Approximate values from a learned model for real and hypothetical materials (not first-principles results):

[ML-r2SCAN+U] InCu(PO4)2 in P21/m: estimated E_gap = 0.44 eV